Estimates for ideal, clean interfaces

Within ML-r2SCAN+rVV10, ZrB12(100) grown on MgIn2S4(100) (remark: this method failed a lab check: work of separation) is found to have a work of separation of 1.5 J/m².
β-W(110) grown on MgO(100) was studied in ML-r2SCAN+rVV10 (remark: this method failed a lab check: work of separation), where its work of separation equals 0.99 J/m².